{"compound": "anti-rutile-type dititanium nitride (110) with a platinum(001) overlayer", "method": "ML-r2SCAN+rVV10", "remark": "this method failed a lab check", "work of separation [J/m²]": 4.96}
{"compound": "MnP-type palladium monosilicide (111) with an osmium(0001) overlayer", "method": "ML-r2SCAN+rVV10", "remark": "this method failed a lab check", "work of separation [J/m²]": 3.84}
{"compound": "wolframite-type indium tantalate (010) with a rhenium(0001) overlayer", "method": "ML-r2SCAN+rVV10", "remark": "this method failed a lab check", "work of separation [J/m²]": 1.81}
{"compound": "Rh(001) on MgF2(100) (rutile structure)", "method": "ML-r2SCAN+rVV10", "remark": "this method failed a lab check", "work of separation [J/m²]": 0.51}
{"compound": "Pd(111) on C(001) (diamond structure)", "method": "ML-r2SCAN+rVV10", "remark": "this method failed a lab check", "work of separation [J/m²]": 3.64}
{"compound": "Na(110) on Ti-ended Ti2GaC(0001) (211 MAX structure)", "method": "ML-r2SCAN+rVV10", "remark": "this method failed a lab check", "work of separation [J/m²]": 1.42}
{"compound": "Si-terminated W5Si3-type pentamolybdenum trisilicide (110) with a CuZn(110) overlayer", "method": "ML-r2SCAN+rVV10", "remark": "this method failed a lab check", "work of separation [J/m²]": 2.68}
{"compound": "β-NaFeO2-type lithium gallate (100) with a cadmium(0001) overlayer", "method": "ML-r2SCAN+rVV10", "remark": "this method failed a lab check", "work of separation [J/m²]": 1.18}
{"compound": "TiAl-terminated antiperovskite-type Ti3AlN(001) with a ruthenium aluminide (110) overlayer", "method": "ML-r2SCAN+rVV10", "remark": "this method failed a lab check", "work of separation [J/m²]": 4.02}
{"compound": "In(101) on PbF2(110) (fluorite structure)", "method": "ML-r2SCAN+rVV10", "remark": "this method failed a lab check", "work of separation [J/m²]": 0.37}
{"compound": "Rh(001) on Ga2O3(01−12) (corundum structure)", "method": "ML-r2SCAN+rVV10", "remark": "this method failed a lab check", "work of separation [J/m²]": 2.04}
{"compound": "Re(0001) on LaOBr(001) (matlockite structure)", "method": "ML-r2SCAN+rVV10", "remark": "this method failed a lab check", "work of separation [J/m²]": 0.52}